Machine-learning estimates, not calculations

P21/m TaSe3(10-1) on P-3m1 Ge2As2Te5(0001) by ML-estimated r²SCAN+rVV10 (remark: this method failed a lab check: work of separation) => interfacial work of separation 0.2 J/m²
cubic Ti2C(100) on cubic NaCl(100) by ML-estimated r²SCAN+rVV10 (remark: this method failed a lab check: work of separation) => interfacial work of separation 0.5 J/m²
PbFCl-type LaSF(101) on cubic CaSe(100) by ML-estimated r²SCAN+rVV10 => interfacial work of separation 1 J/m²
B2 HoRh(111) on hexagonal AuSn(10-11) by ML-estimated r²SCAN+rVV10 => interfacial work of separation 2.9 J/m²
Pm-3m SrMg(110) on I-42d CuInSe2(101) by ML-estimated r²SCAN+rVV10 (remark: this method failed a lab check: work of separation) => interfacial work of separation 1.7 J/m²
cubic TiW(111) [bcc (111)] on zinc-blende ZnTe(111)A by ML-estimated r²SCAN+rVV10 (remark: this method failed a lab check: work of separation) => interfacial work of separation 2.7 J/m²
δ-NbN(100) on post-perovskite CaPtO3(010) by ML-estimated r²SCAN+rVV10 (remark: this method failed a lab check: work of separation) => interfacial work of separation 1.8 J/m²
hexagonal Ho(0001) on hexagonal WC(11-20) by ML-estimated r²SCAN+rVV10 => interfacial work of separation 3.9 J/m²
monoclinic InTaO4(110) on cubic NaBr(110) by ML-estimated r²SCAN+rVV10 => interfacial work of separation 0.5 J/m²
tetragonal FeNi(101) on tetragonal BaTe2(112) by ML-estimated r²SCAN+rVV10 (remark: this method failed a lab check: work of separation) => interfacial work of separation 1.6 J/m²
tetragonal Sn(100) on orthorhombic Bi2O2S(110) by ML-estimated r²SCAN+rVV10 (remark: this method failed a lab check: work of separation) => interfacial work of separation 0.5 J/m²
cubic ErSb(100) on monoclinic Cu2GeS3(010) by ML-estimated r²SCAN+rVV10 (remark: this method failed a lab check: work of separation) => interfacial work of separation 0.9 J/m²
hcp Lu(0001) on cubic LaZn(110) by ML-estimated r²SCAN+rVV10 => interfacial work of separation 2.2 J/m²
hexagonal CaIn2P2(0001) on cubic BAs(111)B by ML-estimated r²SCAN+rVV10 => interfacial work of separation 1.8 J/m²
rhombohedral Ni3C(10-14) on CaCu5-type ThIr5(0001) by ML-estimated r²SCAN+rVV10 => interfacial work of separation 4.6 J/m²
tetragonal Hf2Si(001) on tetragonal CuAu(001) by ML-estimated r²SCAN+rVV10 => interfacial work of separation 4.4 J/m²